# Approximate values from a learned model for known or invented materials

crystalline YZrN2 deposited on a-ZrO2
functional: ML-DFT-r2SCAN
remark: a learned potential made the glass
work of adhesion Wad for rigid separation: 2.64 J/m^2

amorphous HfSnGeAs alloy (atomic ratio Hf:Sn:Ge:As = 50:17:23:10)
functional: ML-r2SCAN+rVV10
remark: a learned potential made the glass
ρ: 10.81 g/cc

a-AlSiSe (atomic ratio Al:Si:Se = 8:11:81)
functional: ML-DFT-r2SCAN
remark: a learned potential made the glass
εs: 7.6

Bi2Fe2S9Y2 (space group Pbcn, orthorhombic)
functional: ML-DFT-PBEsol
B0: 57 GPa